ML-r2SCAN+U gives a neutral O vacancy in LiTaO3 (space group Cmcm) (O-rich) a formation enthalpy of 6.0 eV.